Estimates, from a fitted model

# ML-estimated phonon thermal conductivity [W m⁻¹ K⁻¹]; ML-estimated atomic volume [Å³ per atom]
InGe0.43P2As0.57 | 3.44 21.5
Sc0.081Nb0.729CoP | 8.1 12.86
Fe0.88Ni0.12As | 4.86 13.89
Pr0.891Sm0.009Fe4Sb12 | 1.26 22.3
Pr0.9Fe3.85Os0.15Sb12 | 1.24 22.4
ScZrLa4LiS10 | 1.17 22.3
CuSb0.06Bi0.94S2 | 1.55 21.7
La0.89Fe3.9Cr0.1Sb12.02 | 1.44 22.4